Ti2Zn3 (space group Cm) by ML-r²SCAN -> plasma frequency 2.63 eV
La5Nb2Ir2Au2 (space group P-3m1) by ML-r²SCAN -> plasma frequency 2.85 eV
Sc5HfIr6 (space group Immm) by ML-r²SCAN -> plasma frequency 4.78 eV
Lu6CrNi4P10 (space group R-3m) by ML-r²SCAN -> plasma frequency 2.69 eV